Output of a DFT surrogate for real and hypothetical materials.

Calculations on Li on Al's site in GaAlN2 (space group Pmc21) (in the growth that favours it most) with ML-r²SCAN with HSE06 band edges (remark: further charges may be stable) yield a defect formation energy at mid-gap of 2.88 eV.

With ML-r²SCAN+rVV10 with HSE06 band edges, we obtain for the point defect C_Se in Cd14GeSe16 (space group Cm) (under the most favorable growth conditions for the defect) (remark: further charges may be stable) a defect formation energy at mid-gap of 4.65 eV.

With an ML model of the study of a defect (r²SCAN, against HSE06's band edges), we obtain for Zr on Sc's site in ScVO4 (space group I41/amd) (remark: further charges may be stable) an E_f(defect) at E_F = (E_V + E_C)/2 for the most favorable chemical potentials of -0.95 eV.

Calculations on the point defect Tc_Lu in InLuCa2Se4 (space group Cmmm) with an ML model of the study of a defect (r²SCAN+rVV10, against HSE06's band edges) (remark: further charges may be stable) yield an E_f(defect) at E_F = (E_V + E_C)/2 for the most favorable chemical potentials of 0.66 eV.